Estimates, from a fitted model

# ML-estimated band gap energy [eV]; ML-estimated Debye temperature [K]; ML-estimated highest phonon frequency [meV]; ML-estimated hardness [GPa]
NaTa3(BiO3)4 is 3.4 312 100 5.9
MgZr0.23Fe0.77O3 is 1.5 649 88 11.1
Nd2Ir1.8Ni0.2O7 is 0.18 386 83 10.5
Pb0.98Ir0.02O1.968 is 1.7 303 82 4.69
Rb2ZrBr6 (space group Fm-3m) is 3.4 136 29 0.70
BeGdRbSe3 is 3.0 198 53 1.93
AgAlHg2S4 is 1.7 193 56 1.42
Cd0.12Zn0.88O is 2.9 393 71 4.55
CuFe2S2.91Se0.09 is 0.52 289 47 2.07
GeLi2N2 is 4.0 650 98 8.0
Cd0.98Hg0.02Se is 1.6 180 24 0.80
P2Se6Sn is 1.6 172 55 1.19
Cd2Pt2Se7Zn is 1.2 200 30 1.96
BrSeTb is 2.8 176 26 1.66
S5Sc2Zn2 is 2.5 345 52 3.45
LiGa0.4In0.6Te2 is 1.8 183 42 1.66